Estimates from a network trained on simulations for materials that may not exist (not first-principles results):

Within ML-r2SCAN+rVV10, Ag(111)/ReB2(10−10) (rhenium diboride structure) (remark: this method failed a lab check) is found to have a work of separation of 2.74 J/m².

Within ML-r2SCAN+rVV10, W(110)/KBr(001) (rock salt structure) (remark: this method failed a lab check) is found to have a work of separation of 0.45 J/m².

Within ML-r2SCAN+rVV10, CuZn(110) on OsB2(110) (ruthenium diboride structure) (remark: this method failed a lab check) is found to have a work of separation of 3.12 J/m².

Within ML-r2SCAN+rVV10, Pt3Sn(111)/Ta3N5(011) (pseudobrookite structure) (remark: this method failed a lab check) is found to have a work of separation of 1.48 J/m².

Within ML-r2SCAN+rVV10, Ag(111) on TeO2(101) (paratellurite structure) (remark: this method failed a lab check) is found to have a work of separation of 0.55 J/m².

Within ML-r2SCAN+rVV10, Pb(001)/SrMoO4(001) (scheelite structure) (remark: this method failed a lab check) is found to have a work of separation of 0.31 J/m².

Within ML-r2SCAN+rVV10, Ti(0001)/MoB(110) (α-MoB structure) (remark: this method failed a lab check) is found to have a work of separation of 4.98 J/m².

Bi(0001) on SrHfO3(001) (orthorhombic perovskite structure) was studied in ML-r2SCAN+rVV10 (remark: this method failed a lab check), where its work of separation equals 0.41 J/m².

Rh(111)/WSi2(101) (molybdenum disilicide structure) was studied in ML-r2SCAN+rVV10 (remark: this method failed a lab check), where its work of separation equals 4.77 J/m².

Within ML-r2SCAN+rVV10, Y(0001) on MgO(110) (rock salt structure) (remark: this method failed a lab check) is found to have a work of separation of 2.26 J/m².

Within ML-r2SCAN+rVV10, Pd(001)/Na2O(111) (antifluorite structure) (remark: this method failed a lab check) is found to have a work of separation of 0.75 J/m².

Within ML-r2SCAN+rVV10, Rh(111)/CaF2(111) (fluorite structure) (remark: this method failed a lab check) is found to have a work of separation of 0.56 J/m².